None of the values below was calculated or measured; each is a machine-learned estimate of what the named method would yield. Some random noise has been added.

If estimated r2SCAN is used for a substitutional Sn atom at the buried interface of CoSi-covered Ge(111) (remark: an idealized interface), the resulting minimum segregation energy (interface minus semiconductor interior, at the most favourable site) is about -0.70 eV.
The segregation energy obtained with estimated r2SCAN for Ag at an interstitial site placed at the amorphous Ta0.9Nb0.1O2.5-on-Si(001) interface (remark: an idealized interface; a learned potential made the glass) is -1.0 eV.
We consider a substitutional As atom in the interfacial region of PtSn/Si(111) (remark: an idealized interface), for which the estimated r2SCAN bulk-to-interface segregation energy is -0.9 eV.
What does estimated r2SCAN give for the best-site segregation energy of a substitutional In atom at the interface that Si(111) forms with Zr (remark: an idealized interface)? -1.08 eV.
Entry for the Ni2Ge/Ge(001) interface with Nb at an interstitial site (remark: an idealized interface): estimated r2SCAN segregation energy (final minus initial energy as the dopant leaves the semiconductor interior for the best interface site) = -2.6 eV.
For an extra Fe atom between lattice sites at an interface site in the CaAl2/Si(111) stack (remark: an idealized interface), we find the estimated r2SCAN dopant segregation energy (positive if the dopant prefers the semiconductor interior to every interface site) to be -1.9 eV.
Estimated r2SCAN predicts the segregation energy (minimum dopant energy over interface sites minus its energy within the semiconductor) for the Sc interstitial at the plane of contact between YSn3 and SiGe(001) (remark: an idealized interface) to be -2.5 eV.
The entry for the C interstitial where Mo (bcc) meets SiGe(001) (remark: an idealized interface) records the estimated r2SCAN interface segregation energy (lowest-energy interface site minus semiconductor bulk site) as -2.42 eV.
Estimated r2SCAN dopant segregation energy for substitutional Sn at the interface of Ge(110) with an overlayer of Gd3Si5 (remark: an idealized interface): -0.54 eV.
